A fitted model's guesses (not simulated directly)

1. In₃IrCa₂ (P4₂/mmc): ML-DFT (PBEsol) bulk modulus 62 GPa
2. Si₇₂Fe₁₆P₁₂ glass: ML-r2SCAN meta-GGA (remark: a learned potential made the glass; the modulus is about 15% above a fully relaxed glass's) Young's modulus 117 GPa
3. IrMgY₂ (P4/mmm): ML-r2SCAN meta-GGA plasma frequency 4.14 eV
4. NbTaLi₂O₆ (R3), H interstitial (Hᵢ): ML-r²SCAN with HSE06 band edges (remark: further charges may be stable) transition level above valence band (+1/0) 4.34 eV
5. amorphous Ta59Si28Sr13 oxynitride with 15% N: ML-HSE06 hybrid DFT (remark: a learned potential made the glass) predicted gap with tail states 3.91 eV
6. VReSr₂N₆ (C2/m): ML-r²SCAN+U electron effective mass 1.75 m_e
7. Ge₂₉S₅₉Te₁₂ glass: ML-r²SCAN+D3 (remark: a learned potential made the glass) formation energy -0.20 eV/atom
8. lutetium hafnate (Fd3̄m): ML-r2SCAN meta-GGA formation energy -3.78 eV/atom